## amorphous SiO₂–HfO₂ dielectric stack incorporating a layer of Y–Nb–O with cation fractions of 75% Y and 25% Nb
ML-r²SCAN results
remark: a learned potential made the glass; this method failed a lab check; the HfO2 is largely crystalline
threshold shift: -0.284 V